Estimates, from a fitted model

For each compound: ML-estimated highest optical phonon frequency [cm⁻¹]; ML-estimated Debye temperature [K]; ML-estimated volume per atom [Å³/atom]; ML-estimated melting temperature T_m [K]; ML-estimated modulus of rigidity [GPa]
Ba2Ag3I5Br2 | 150, 116, 35.2, 769, 8.3
cerium manganese oxide CeMnO$_3$ | 600, 429, 12.09, 2020, 65
neodymium holmium oxide NdHoO$_3$ | 610, 403, 14.60, 2474, 73
bismuth aluminum oxide BiAlO | 640, 210, 19.37, 1169, 25.7
Sr$_5$Sc$_4$Ag$_6$Ge$_3$S$_{20}$ | 400, 279, 21.7, 1320, 27.3
Na$_3$VSe$_{0.02}$O$_{3.98}$ | 870, 425, 13.59, 1179, 23.7
Cu8Ga2O5(NO4)4 | 1400, 334, 11.95, 910, 24.8
calcium zinc molybdenum oxide Ca$_2$ZnMoO$_6$ | 800, 467, 11.66, 1755, 60
R-3 S$_{0.95}$O$_{0.05}$ | 730, 183, 25.4, 339, 5.8
thallium tin chloride Tl$_2$SnCl$_4$ | 200, 136, 29.8, 556, 8.7
CuBr2F12 | 730, 192, 15.03, 312, 7.6
Mn6Cl4O2 | 470, 285, 18.06, 1166, 24.4
magnesium aluminum hafnium nitride MgAl$_2$HfN$_4$ | 780, 620, 11.36, 2444, 106
potassium tetrabromogallate | 280, 131, 34.3, 565, 5.5
ErAl2O4 | 860, 624, 10.62, 2117, 108
YbSiRh$_2$ | 350, 276, 15.51, 1904, 60